The following values are all machine-learning estimates of the named functional's results, rather than calculations or measurements. Some random noise has been added.

The ML-DFT (r2SCAN) data give the minimum segregation energy (interface minus semiconductor interior, at the most favourable site) for a single Mn interstitial at the junction of Zr5Ge3 and SiGe (100) (remark: an idealized interface) as -2.69 eV.
Property: segregation energy (energy change on moving the dopant from inside the semiconductor to its most stable interface site); system: Si on a host lattice site at the Ge (100) face beneath a layer of Hf2Cu (remark: an idealized interface); ML-DFT (r2SCAN) value: -0.2 eV.
Density functional theory with ML-DFT (r2SCAN) puts the minimum segregation energy (interface minus semiconductor interior, at the most favourable site) for interstitial Ta placed at the a-HfO2-on-Ge (100) interface (remark: an idealized interface; a learned potential made the glass) at -6.1 eV.
With the ML-DFT (r2SCAN) functional, the interfacial dopant segregation energy for Zn on the Si sublattice located at the Si (100)/Er5Si3 boundary (remark: an idealized interface) works out to -1.8 eV.
Turning to a single As atom replacing Si at an interface site in the Ca (fcc)/SiGe (100) stack (remark: an idealized interface), the ML-DFT (r2SCAN) best-site segregation energy (interface minus semiconductor interior) amounts to -0.6 eV.
Property: segregation energy per atom (most stable interface position minus a position inside the semiconductor); system: P on a host lattice site placed at the Rh2Sn (relaxed from COD 1522864)-on-Si (111) interface (remark: an idealized interface); ML-DFT (r2SCAN) value: -1.0 eV.
The entry for an interface between a-Ca0.8Ge0.2O1.2 and SiGe (100) containing interstitial Fe (remark: an idealized interface; a learned potential made the glass) records the ML-DFT (r2SCAN) interfacial dopant segregation energy as -0.39 eV.
Here the interface segregation energy (lowest-energy interface site minus semiconductor bulk site) for interstitial Zn at the interface of C49-TiSi2 (C49) on SiGe (100) (remark: an idealized interface) is given by ML-DFT (r2SCAN) as about -1.97 eV.
Within ML-DFT (r2SCAN), the dopant segregation energy (best interface site relative to the semiconductor interior, negative if the interface is preferred) for the Ca5Ge3/Ge (100) interface with Zn at a site normally held by Ge (remark: an idealized interface) comes to -1.19 eV.
In this work, the minimum segregation energy (interface minus semiconductor interior, at the most favourable site) for Na at an interstitial site at the interface of Nb3Au2 (relaxed from COD 1510447) on SiGe (110) (remark: an idealized interface) at the ML-DFT (r2SCAN) level is -1.69 eV.
Result for a single Hf interstitial sitting between the AuSn film and the Si (100) surface (remark: an idealized interface), ML-DFT (r2SCAN) level, interface segregation energy (referenced to the dopant inside the semiconductor, negative if the best interface site attracts it): about -2.7 eV.
Next is the C_Ge substitutional defect at the interface that Ge (111) forms with Ru2Si (Co2Si type) (remark: an idealized interface), where ML-DFT (r2SCAN) puts the solute segregation energy (energy with the dopant at its preferred interface site less that with it in the semiconductor) at -0.5 eV.
In ML-DFT (r2SCAN), the interface segregation energy (lowest-energy interface site minus semiconductor bulk site) associated with Ta2C on Si (100) with an interstitial Ta atom at the interface (remark: an idealized interface) is -2.24 eV.
For As at a site normally held by Si at the interface of Si (110) with an overlayer of V (remark: an idealized interface), the ML-DFT (r2SCAN) segregation energy per atom (most stable interface position minus a position inside the semiconductor) is -1.05 eV.
Estimated segregation energy (final minus initial energy as the dopant leaves the semiconductor interior for the best interface site) for a single Cu interstitial at the buried interface of MgGa2-covered Si (111) (remark: an idealized interface) (ML-DFT (r2SCAN)): -1.9 eV.
